# Neural-network predictions (not calculations)

Cu2 Pd9 Zr1 (space group Cmce, orthorhombic)
functional: ML-DFT-r2SCAN
remark: without LO-TO splitting
maximum zone-center phonon frequency (no LO-TO splitting): 244 cm⁻¹

Rb2Y2Se3S (space group P3m1), (10-11) surface, from the bulk band edges
functional: ML-r2SCAN+rVV10
valence band maximum below the vacuum level: 4.5 eV

Sc6MnFe3Os4Ru6 (space group P-6m2)
functional: ML-DFT-r2SCAN
G: 65 GPa

amorphous Te₀.₄As₀.₃₆Sb₀.₂₄
functional: ML-r2SCAN with HSE06's shift
remark: a learned potential made the glass; this method failed a lab check
predicted Tauc optical gap: 0.6 eV

AuGa/aluminum nitride (101̄0)
functional: ML-DFT-r2SCAN
energy per unit interface area: 1.7 J/m2

amorphous Si38Pb36P26 oxide
functional: ML-r2SCAN+rVV10
remark: a learned potential made the glass
modulus of elasticity: 42 GPa

amorphous Te₀.₇₇Ga₀.₁₄Si₀.₀₉
functional: ML-r2SCAN+rVV10
remark: a learned potential made the glass
mass density ρm: 5.2 g/cm3

Ga2 S3 Se2 W1 (space group F4̄3m, cubic)
functional: ML-DFT-r2SCAN
predicted energy band gap: 0.5 eV